Estimated by a model fitted to DFT

Within surrogate HSE06 hybrid DFT, Nb on Hf's site next to Zr on Hf's site in monoclinic HfO2 (P21/c) is found to have a binding energy (positive if they attract) (Nb_Hf(+1) + Zr_Hf(0) → Nb_Hf–Zr_Hf(+1)) of 0 eV.
Within ML-HSE06 hybrid DFT, Sn on C's site next to interstitial C in 4H-SiC (P63mc) is found to have a binding energy (positive if they attract) (Fermi level at mid-gap) of 1.03 eV.